| Crystal | Symmetry | Functional | Remark | Result |
|---|---|---|---|---|
| NbRh3(100) [Pm-3m]/Ag2BaSnS4(001) [I222] interface | - | ML-r2SCAN+rVV10 with HSE06 band edges | this method failed a lab check | electron barrier 1.01 eV |
| NiAl(110) on CdF2(110) (fluorite structure) | - | ML-r2SCAN+rVV10 | this method failed a lab check | work of separation 1.37 J/m² |
| double-layer Ta3IrS8 | - | ML-r2SCAN+rVV10 | this method failed a lab check | work of separation 0.343 J/m² |
| LaCuAlSi2 | Cm | ML-DFT-r2SCAN | - | shear modulus 51 GPa |